Estimated by a model fitted to DFT

| formula | space group | system | method | remark | result |
|---|---|---|---|---|---|
| monoclinic zirconia | No. 14 | scandium hopping between interstitial positions, monoclinic, q=+3 | ML-estimated DFT-r2SCAN | - | migration barrier 2.21 eV |
| hexagonal La2O3 | P-3m1 | Li on La's site next to N on O's site | ML-estimated DFT-HSE06 | shallow levels aren't counted | triple donor level (+3/+2) above Ev 1.67 eV |